Neural-network predictions for materials that may not exist.

When Fr3Rb3H24C24Br2 (P-1) is calculated with ML-r²SCAN, the high-frequency relative permittivity is 3.0. When LaCu2(10-11) (P6/mmm) grown on MgWO4(010) (P2/c) is calculated with ML-r2SCAN+rVV10 (remark: this method failed a lab check), the work of separation (WoS) is 1.2 J/m2. When a Ti3AlC2/InGaP2(110) Schottky junction is calculated with ML-r²SCAN, the interface energy is -1.0 J/m2. When hydrogen in an interstitial position (H(i)) in ε-In2S3 (growth conditions giving the lowest defect formation energy) is calculated with ML-r2SCAN with HSE06 band edges (remark: further charges may be stable), the ΔHf (EF = E_VBM + Eg/2) is 0.4 eV. We ran ML-r²SCAN on the (201) surface of Si5As2 (C2/m) and found that its IP is 5.1 eV. We ran ML-r2SCAN+rVV10 on amorphous Si44Se22Te34 (remark: a learned potential made the glass) and found that its mass density is 3.8 g/cm3. When the dilute limit of La doping in Mo is calculated with ML-r²SCAN, the heat of solution with respect to the pure elemental solute is 3.4 eV. We ran ML-r2SCAN+rVV10 on CdLiNaBr4 (Imma) and found that its hole eff. mass is 2.1 m0.